Estimates, from a fitted model

# ML-estimated thermal expansion coefficient [10⁻⁶/K]; ML-estimated Debye temperature [K]; ML-estimated volume per atom [Å³]; ML-estimated thermal conductivity k [W/(m K)]
FeRh2O4 (Fd-3m) | 5.9 385 11.18 7.6
ScSi2Ni | 11.5 538 14.61 28.1
Sr0.15Eu0.85Mn2Sb2 | 14.9 213 27.5 2.73
W3Fe2O12 | 3.5 321 15.66 3.64
Bi3YSr4O10 | 12.1 290 17.25 1.17
Al4SnC4 | 7.6 622 12.56 10.2
Sn6TlTe10 | 17.8 147 32.3 0.54
PbZn2O4 | 8.5 340 12.26 4.27